Machine-learning estimates, not calculations

estimated r²SCAN+rVV10 predicts that a film of tetragonal W$_2$B(211) on L12 CuAu$_3$(100) has a work of separation of 3.7 J/m².
estimated r²SCAN+rVV10 predicts that a film of cubic ZrRh$_3$(110) on cubic MgTe$_2$(110) (remark: this method failed a lab check: work of separation) has a work of separation of 2.9 J/m².
estimated r²SCAN+rVV10 gives a film of orthorhombic PtO$_2$(010) on cubic PbTe(110) a work of separation of 1.8 J/m².
estimated r²SCAN+rVV10 gives a film of L21 Co$_2$FeAl(100) on orthorhombic In$_4$Se$_3$(010) (remark: this method failed a lab check: work of separation) a work of separation of 1.5 J/m².
estimated r²SCAN+rVV10 gives a film of monoclinic TaSb$_2$(001) on monoclinic ScTaO$_4$(110) (remark: this method failed a lab check: work of separation) a work of separation of 1.8 J/m².
estimated r²SCAN+rVV10 gives a film of cubic ErSb(100) on cubic Ir(110) a work of separation of 3.2 J/m².
estimated r²SCAN+rVV10 gives a film of hcp Tl(10$\bar{1}$0) on hexagonal Hf(10$\bar{1}$0) a work of separation of 2.1 J/m².
estimated r²SCAN+rVV10 gives P6/mmm TiB2(0001) on R-3m CsICl2(01-12) (remark: this method failed a lab check: work of separation) a work of separation of 3.1 J/m².
estimated r²SCAN+rVV10 gives a film of hexagonal Ta$_5$N$_6$(0001) on rhombohedral LaAlO$_3$(0001) (remark: this method failed a lab check: work of separation) a work of separation of 2.7 J/m².
estimated r²SCAN+rVV10 predicts that a film of cubic Sc$_3$InN(100) on cubic Mo$_3$Ge(100) has a work of separation of 2.9 J/m².
estimated r²SCAN+rVV10 predicts that a film of tetragonal TaTe$_4$(100) on cubic RuAl(100) has a work of separation of 3.4 J/m².
estimated r²SCAN+rVV10 gives a film of cubic ScAl$_3$(110) on cuprite Cu$_2$O(110) (remark: this method failed a lab check: work of separation) a work of separation of 2.9 J/m².
estimated r²SCAN+rVV10 predicts that a film of rhombohedral GaF$_3$(01$\bar{1}$2) on cubic antiperovskite K$_3$AuO(110) has a work of separation of 0.8 J/m².
estimated r²SCAN+rVV10 predicts that Im-3m V(110) on Fd-3m Ti2C(110) has a work of separation of 4.6 J/m².
estimated r²SCAN+rVV10 predicts that TiN(001) on top of B-terminated ScB$_2$(11$\bar{2}$1) (remark: this method has passed no lab check, and failed one on pairs that react) has a work of separation of 2 J/m².
estimated r²SCAN+rVV10 predicts that a film of hexagonal HfB$_2$(0001) on hexagonal Hf(0001) has a work of separation of 8.1 J/m².
estimated r²SCAN+rVV10 predicts that P4/nmm SnO(001) on R-3m RbLuS2(10-11) has a work of separation of 0.2 J/m².
estimated r²SCAN+rVV10 predicts that a film of tetragonal NbAs(001) on tetragonal BiOF(001) (remark: this method failed a lab check: work of separation) has a work of separation of 1.6 J/m².
estimated r²SCAN+rVV10 predicts that a film of fcc Rh(110) on CsCl-type LiTl(100) has a work of separation of 3 J/m².
estimated r²SCAN+rVV10 gives a film of double perovskite Ca$_3$WO$_6$(10$\bar{1}$) on spinel Mg$_2$GeO$_4$(110) a work of separation of 3 J/m².
estimated r²SCAN+rVV10 gives I4/mmm Gd2BiO2(101) on C2/m Hf2Te(001) a work of separation of 1.2 J/m².
estimated r²SCAN+rVV10 gives a film of hexagonal BaAg$_5$(0001) on cubic LaB$_6$(111) a work of separation of 1.6 J/m².
estimated r²SCAN+rVV10 predicts that P63mc ZnO(10-10) on Pnma Mg2SiO4(100) has a work of separation of 1.4 J/m².
estimated r²SCAN+rVV10 gives a film of cubic Ir(111) on cubic Laves phase HfMo$_2$(110) a work of separation of 5.9 J/m².